Machine-learning estimates for real and hypothetical materials

- Sc2H3P3O9 (Pmc21): ML-DD-RSH-CAM with spin-orbit coupling estimated band gap 9.5 eV
- Pt5Sr2Si3(130) slab (Ibam): ML-RPBE adsorption energy of H by RPBE -0.3 eV
- amorphous Hf92Al5Ti3 oxide: ML-r²SCAN+rVV10 (remark: a learned potential made the glass) Young's modulus 151 GPa
- amorphous Sc0.8Ge0.2O1.6 on 4H-SiC: ML-r²SCAN with hybrid band edges (remark: a learned potential made the glass; this method failed a lab check) electron barrier 0.7 eV
- Mg3Al on amorphous HfSiO4: ML-r2SCAN (remark: a learned potential made the glass; this method failed a lab check) effective work function 3.7 eV
- Ti3SbTe6 (P21/m): ML-HSE06 estimated band gap 0.0 eV
- junction between SrTiO3 and NaNb0.5Ta0.5O3, strained to NaTaO3 (001): an ML model of a dielectric-dependent hybrid + spin-orbit coupling (remark: this method failed a lab check) hole barrier from the first layer into the second 0.5 eV
- PdZnBaO4 (Imma): ML-r2SCAN mean lattice thermal conductivity with one isotope of each element at 300 K by the Boltzmann equation in r2SCAN 5 W/(m K)